AgCa in contact with a-Al₂O₃, interfacial oxygen 2 nm⁻²
functional: ML-DFT-r2SCAN
remark: a learned potential made the glass; this method failed a lab check
EWF: 3.35 eV

junction between GaP₀.₄₃₇₅As₀.₅₆₂₅ and In₀.₈₇₅Ga₀.₁₂₅As₀.₆₈₇₅P₀.₃₁₂₅ on a (001) InP substrate
functional: ML-HSE06 + SOC
remark: this method failed a lab check
valence band lineup (first layer measured from the second layer): 0.12 eV